Machine-learning estimates, not calculations

1. Zn(0001) on top of AuZn(100): ML-r²SCAN+rVV10 interfacial work of separation 1.82 J/m²
2. FePd(101) on top of Cu(111): ML-r²SCAN+rVV10 interfacial work of separation 3.28 J/m²
3. GeSe(100) on top of SnSe2(0001): ML-r²SCAN+rVV10 interfacial work of separation 0.34 J/m²
4. YNi2(111) on top of ZrNi3(10-10): ML-r²SCAN+rVV10 interfacial work of separation 3.79 J/m²
5. Cmcm SrSn(010) on P2/c MgWO4(010): ML-r²SCAN+rVV10 (remark: this method failed a lab check: work of separation) interfacial work of separation 0.99 J/m²
6. Ta(111) on top of FeCo(110): ML-r²SCAN+rVV10 interfacial work of separation 4.34 J/m²
7. Pt2Te3(0001) on top of WB2(0001): ML-r²SCAN+rVV10 interfacial work of separation 2.06 J/m²
8. Ti2AlN(0001) on top of LaZn5(0001): ML-r²SCAN+rVV10 interfacial work of separation 3.88 J/m²
9. Cmcm ScGe(001) on Pm-3m SrMg(100): ML-r²SCAN+rVV10 interfacial work of separation 1.65 J/m²
10. PdCu3(111) on top of YAg(110): ML-r²SCAN+rVV10 interfacial work of separation 3.07 J/m²
11. PtCoO2(01-12) on top of Ag(110): ML-r²SCAN+rVV10 interfacial work of separation 1.62 J/m²
12. film of Ni(111) on Bi2O3(010): ML-r²SCAN+rVV10 (remark: this method failed a lab check: a work of adhesion's change between two substrates) interfacial work of separation 1.26 J/m²